Estimates, from a fitted model

For each compound: ML-estimated hardness [gigapascals]; ML-estimated highest zone-centre phonon frequency [cm⁻¹]; ML-estimated melting point [K]
Hf2IrN 9.1 510 2600
Y5Eu2LuAg2O12 7.6 640 2100
intermetallic Ca5DyPb3 (space group P6_3/mcm, #193) 1.87 200 1500
YRu2 (space group P63/mmc) 5.3 270 2000
LiCo6P6 (lithium cobalt phosphide) 10.6 490 1400
zirconium tetrabromide (ZrBr4) 0.73 290 590
intermetallic TaGa2 5.4 270 1500
intermetallic GdAl4 3.60 360 1400
intermetallic Al4Dy 3.76 370 1400
Cu2InAlSe4 (copper indium aluminum selenide) 2.71 360 1300
intermetallic PrFe13 6.1 340 1600
intermetallic TcSn4 2.59 210 1000
Tl9GdSe6 0.87 160 930
NiAsIr 2.91 290 1500
HfTiMoC3 25.2 700 3000
Nb2SnO7 8.6 910 1700
BaAgN 2.34 520 1200
BaHf4O24P6 7.8 1200 1800
intermetallic Eu13Al14 1.83 220 1200
Zr2Ir4Pd2B (zirconium iridium palladium boride) 9.2 450 2100
CeGa3 3.08 220 1500
antimony pentabromide (SbBr5) (space group P2_1/c, #14) 0.51 270 320
InSe2 1.47 240 1000
Pt0.891Ni0.099Pd0.08Se2 (platinum nickel palladium selenide) (space group P-3m1, #164) 1.57 240 1200
Ge2GaAgSe4O2 3.46 730 950
YNb2Si2 (yttrium niobium silicide) 9.0 420 2400
LaGa2B4 (lanthanum gallium boride) 13.5 890 2000
Li3NiC4 (lithium nickel carbide) (space group Immm, #71) 4.45 1900 1100
V2Ge0.32P0.68C 7.3 680 2100
Eu3Fe6Ge3Ru2 5.5 300 1400
Hf2Sb 4.48 210 2300
K4S23 (potassium sulfide) 0.68 520 460